Task: estimate the ML-r2SCAN with HSE06 band edges result for Na on Zn's site in ZnInGaO4 (R3m) (in the growth that favours it most) (remark: further charges may be stable).
Answer: defect formation energy E^f for a mid-gap Fermi level 1.70 eV